## GaInSe3 (No. 162), neutral Se-site vacancy (VSe), at the Se-rich extreme
ML-r2SCAN+rVV10 results
defect formation energy: 2.13 eV

## Ba4La2Cu6O13 (Fmmm), neutral La vacancy, La-rich
ML-r2SCAN results
defect formation energy: 11.33 eV